Estimates, from a fitted model

# ML-estimated volume per atom [Å³ per atom]; ML-estimated energy of formation [eV/atom]
InH₅Th₅Br₃Ge: 20 -1.04
U₄As₆Ni₇: 16.1 -0.71
PuK₃O₄: 18.0 -2.43
UBaAsO₆F: 15.5 -2.86
USr₂Na₂Se₄O₂: 24 -2.16
Co₂₃Th₆: 14.8 -0.19
Rh₄In₁₃Th₃: 22 -0.55
C₂Nd₂U: 20 -0.42
UCs₄C₈Se₆O₁₀: 23 -1.28
K2ThSi3O9: 15.2 -3.22
Cs4Pu2Mo3Se7S20: 27 -0.82
ThLiP₂O₈ (P1̄, no. 2): 12.5 -3.10
U₂KCs₂Ge₄O₁₄: 17.4 -2.51
NpLiH₂TeO₇: 11.9 -1.88
Cu₀.₀₁U₀.₉₉Sb₂: 27 -0.61
PbNpLiO₅: 13.6 -2.34
Y₄.₇₅U₀.₂₅Sn₃: 28 -0.76
Pu6Si17Ni6: 16.3 -0.63
Rb2U3S2O14: 17.1 -2.62
V₂ThSO₉ (Pbcm, no. 57): 13.2 -2.60
NiTh₂Se₂: 24 -1.45
Ru₄ThP₁₂: 15.3 -0.71
Ba₂O₁₀UV₂: 16.2 -3.06
UF2O: 13.7 -3.93